# Surrogate-model predictions for known or invented materials

| crystal | symmetry | method | CBM effective mass [m0] |
|---|---|---|---|
| monoclinic C3H3CuN2O3S | No. 14 | ML-r2SCAN+rVV10 | 5.7 |
| orthorhombic Ca2 N4 Na1 Tc1 | No. 59 | ML-r2SCAN | 1.40 |
| orthorhombic Au1 La1 S2 Se1 Sr1 | No. 63 | ML-r2SCAN+rVV10 | 0.56 |
| cubic In1 O3 Sb1 | No. 215 | ML-r2SCAN+rVV10 | 0.82 |
| orthorhombic Hg6 Mn2 Se19 Zn11 | No. 36 | ML-r2SCAN+rVV10 | 0.115 |
| hexagonal In2 P2 Ra1 | No. 194 | ML-r2SCAN+rVV10 | 0.100 |
| monoclinic ordered Mg0.5Hg0.5Te0.75Se0.25 | No. 5 | ML-r2SCAN+rVV10 | 0.123 |
| trigonal C16H22La2O14V4 | No. 143 | ML-r2SCAN+rVV10 | 18.3 |
| K3Ba2NaAl2S7 | C2/m | ML-r2SCAN+rVV10 | 0.73 |
| Ta2Mn3O8 | C2/m | ML-r2SCAN+U+rVV10 | 1.81 |
| cubic Al1 Cs2 F6 Tl1 | No. 225 | ML-r2SCAN | 1.25 |
| monoclinic Br15 Cs4 K2 Rb3 Sr3 | No. 15 | ML-r2SCAN+rVV10 | 0.40 |
| Cu2RhO2F | Pnma | ML-r2SCAN | 1.58 |
| monoclinic Na3 S6 Sb1 Sc2 | No. 12 | ML-r2SCAN | 1.34 |
| monoclinic C14H15FeNO2 | No. 4 | ML-r2SCAN+U | 8.7 |
| monoclinic B2 Cu1 O6 Sr2 | No. 12 | ML-r2SCAN | 7.8 |
| monoclinic NaBH4·H2O | No. 14 | ML-r2SCAN+rVV10 | 0.80 |
| K2TlVTe4 | I-42m | ML-r2SCAN+rVV10 | 1.16 |
| Ba2SmAlSe5 | Cmc21 | ML-r2SCAN+rVV10 | 0.44 |
| ZnSc2GeO6 | P21/m | ML-r2SCAN+U | 0.49 |
| monoclinic Br11 Ge1 H3 Rb8 S3 | No. 12 | ML-r2SCAN+rVV10 | 1.65 |
| cubic Fe4 Mn1 O8 Zn1 | No. 216 | ML-r2SCAN+U | 1.61 |
| cubic Ag1 Cl6 Na2 U1 | No. 225 | ML-r2SCAN+U | 0.96 |
| triclinic Ba1 Mn1 O2 | No. 1 | ML-r2SCAN+U | 0.58 |